Properties predicted by machine learning for known or invented materials (not simulated directly):

ML-r2SCAN + SOC run on monoclinic thallium scandium neptunium sulfide (Tl2Sc2NpS6) in C2/m, no. 12 finished: valence-band spin-splitting coefficient α = 0.0000 eV Å
ML-r2SCAN + SOC run on monoclinic potassium triniobate in P21/m, no. 11 finished: valence-band spin-splitting coefficient α = 0.0000 eV Å
ML-r2SCAN + SOC run on (NH4)2NaGaF6 in Fm-3m finished: valence-band spin-splitting coefficient α = 0.0000 eV Å
ML-r2SCAN + SOC run on orthorhombic cesium thallium lanthanum iodide (CsTl2LaI6) in Pna21, no. 33 finished: valence-band spin-splitting coefficient α = 0.1192 eV Å
ML-r2SCAN + SOC run on triclinic C12H8Ta4O9 in P-1, no. 2 finished: valence-band spin-splitting coefficient α = 0.0000 eV Å
ML-r2SCAN + SOC run on Ba3Ge2As4 in C2 finished: valence-band spin-splitting coefficient α = 0.1692 eV Å
ML-r2SCAN + SOC run on monoclinic MgAg2GeO4 in Pc, no. 7 finished: valence-band spin-splitting coefficient α = 0.1891 eV Å
ML-r2SCAN + SOC run on orthorhombic SrSbAsSeS3 in Pnma, no. 62 finished: valence-band spin-splitting coefficient α = 0.0000 eV Å
ML-r2SCAN + SOC run on orthorhombic rubidium sodium phosphide (RbNa2P) in Pmmn, no. 59 finished: valence-band spin-splitting coefficient α = 0.0000 eV Å
ML-r2SCAN + SOC run on monoclinic C14H9NOS in P21, no. 4 finished: valence-band spin-splitting coefficient α = 0.0422 eV Å
ML-r2SCAN + SOC run on tetragonal strontium calcium magnesium oxide (Sr2Ca4Mg3O9) in P4/nbm, no. 125 finished: valence-band spin-splitting coefficient α = 0.0000 eV Å
ML-r2SCAN + SOC run on monoclinic barium gallium oxide (Ba2Ga2O5) in C2/m, no. 12 finished: valence-band spin-splitting coefficient α = 0.0000 eV Å
ML-r2SCAN + SOC run on Rb2NdScS4 in P2/m finished: valence-band spin-splitting coefficient α = 0.0000 eV Å
ML-r2SCAN + SOC run on monoclinic indium manganese oxide (In2MnO5) in Pm, no. 6 finished: valence-band spin-splitting coefficient α = 0.0722 eV Å
ML-r2SCAN + SOC run on monoclinic C5H5N9O6 in C2, no. 5 finished: valence-band spin-splitting coefficient α = 0.0061 eV Å
ML-r2SCAN + SOC run on monoclinic MoAlBaKO6 in P21, no. 4 finished: valence-band spin-splitting coefficient α = 0.0798 eV Å
ML-r2SCAN + SOC run on cubic cesium mercury fluoride (CsHgF3) in Pm-3m, no. 221 finished: valence-band spin-splitting coefficient α = 0.0000 eV Å
ML-r2SCAN + SOC run on triclinic GeClF in P1, no. 1 finished: valence-band spin-splitting coefficient α = 0.1055 eV Å
ML-r2SCAN + SOC run on monoclinic cesium francium potassium iodide (Cs3Fr2KI6) in C2/m, no. 12 finished: valence-band spin-splitting coefficient α = 0.0000 eV Å
ML-r2SCAN + SOC run on triclinic (C12H14N2)Cl2 in P-1, no. 2 finished: valence-band spin-splitting coefficient α = 0.0000 eV Å
ML-r2SCAN + SOC run on monoclinic silver pyrotungstate in C2/m, no. 12 finished: valence-band spin-splitting coefficient α = 0.0000 eV Å
ML-r2SCAN + SOC run on rhombohedral Rb2PdI6O18 in R-3, no. 148 finished: valence-band spin-splitting coefficient α = 0.0000 eV Å
ML-r2SCAN + SOC run on Al3Te3H in Pnma finished: valence-band spin-splitting coefficient α = 0.0000 eV Å
ML-r2SCAN + SOC run on hexagonal Au2CdLa2BaS6 in P63/mmc, no. 194 finished: valence-band spin-splitting coefficient α = 0.0000 eV Å
ML-r2SCAN + SOC run on monoclinic lutetium niobium oxide (LuNb3O6) in C2/m, no. 12 finished: valence-band spin-splitting coefficient α = 0.0000 eV Å
ML-r2SCAN + SOC run on orthorhombic strontium platinum hydride (Sr2PtH6) in Cmce, no. 64 finished: valence-band spin-splitting coefficient α = 0.0000 eV Å
ML-r2SCAN + SOC run on Na2FrRhF6 in Fm-3m finished: valence-band spin-splitting coefficient α = 0.0000 eV Å
ML-r2SCAN + SOC run on monoclinic Zn9NpAs3Cl9F3 in C2/c, no. 15 finished: valence-band spin-splitting coefficient α = 0.0000 eV Å
ML-r2SCAN + SOC run on monoclinic Sn3Ag2Ac2CaS8 in C2/c, no. 15 finished: valence-band spin-splitting coefficient α = 0.0000 eV Å
ML-r2SCAN + SOC run on cubic thallium aluminum oxide (Tl3Al5O12) in Ia-3d, no. 230 finished: valence-band spin-splitting coefficient α = 0.0000 eV Å
ML-r2SCAN + SOC run on monoclinic C8Li7GeFO6 in P21/m, no. 11 finished: valence-band spin-splitting coefficient α = 0.0000 eV Å
ML-r2SCAN + SOC run on Ca2Zn2P3I4Br in I4/m finished: valence-band spin-splitting coefficient α = 0.0000 eV Å